README: all listed values are machine-learned estimates of what the stated method would give and should not be cited as calculations or measurements. Some random noise has been added.

The table lists the ML-predicted HSE complex binding energy for neutral pair from neutral constituents (isolated defects minus complex) for Li_{i}-Se_{Si} in diamond cubic Si as 0.5 eV.
The short answer is that the ML-predicted r²SCAN bulk-to-interface transfer energy (dopant energy at the best interface site minus that in the semiconductor) for nitrogen on the Si sublattice at the SiGe3(001) face beneath a layer of amorphous Ta0.8Zr0.2O2.4 (remark: an idealized interface; a learned potential made the glass) is -1.3 eV.
At the ML-predicted HSE level, the E_bind for neutral pair from neutral constituents (positive means attraction) for the Br_O–Na_i center in antiferrodistortive strontium titanate is 0.3 eV.
Density functional theory with ML-predicted HSE puts the binding energy (positive if they attract) (between neutral defects) for Nb on Si's site next to Sn on Zr's site in ZrSiO4 (I41/amd) at 0.48 eV.
Next is a cluster of two P and one In substituted next to a vacancy in diamond cubic Si, where ML-predicted HSE puts the total association energy (energy released when the vacancy and all dopants come together, all species neutral) at 4.7 eV.
The ML-predicted HSE binding energy of the complex (positive = bound) for neutral defects for the Zn-Pt pair (Zn_Si–Pt_Si) in zinc blende Si0.5Ge0.5 (ordered alloy phase) is about 0.3 eV.
In this work, the segregation energy per dopant atom for the In_Si substitutional defect at the junction of ErBi (relaxed from COD 1539423) and Si(110) (remark: an idealized interface) at the ML-predicted r²SCAN level is -1.58 eV.
System: a vacancy of In next to interstitial B in InGaZnO4 (P2/m, an ordered alloy); functional: ML-predicted HSE; pair binding energy for neutral pair from neutral constituents (positive = bound): 6.4 eV.
Our ML-predicted HSE estimate of the pairing energy (neutral defects, positive means attraction) for the aluminum-zinc pair (Al(i)–Zn(Si)) in elemental silicon-I is 2.31 eV.
Checked the ML-predicted HSE complex binding energy (positive if bound) for neutral defects for a complex of a C vacancy and Nb in an interstitial position in 4H-silicon carbide and got 4.9 eV.
We report the ML-predicted HSE E_bind (neutral pair from neutral constituents, > 0 is attractive) for a Taᵢ-V_Ge pair in zincblende SiGe (No. 216, long-range-ordered alloy) as about 2.80 eV.
Applied to the Au(001)/HfGeO4(001) (scheelite type) boundary decorated with sulfur at 1 monolayer coverage (remark: this method failed a lab check: a work of adhesion's change between two substrates), ML-predicted r2SCAN+rVV10 gives the relaxed adhesion energy (work per area to split the interface, minimized over which surface keeps the impurity) as 0.30 J m-2.
Property: Eb (neutral pair from neutral constituents, positive means attraction); system: the P–Cr complex (P_Mg–Cr_i) in B1 magnesium monoxide; ML-predicted HSE value: about 6.6 eV.
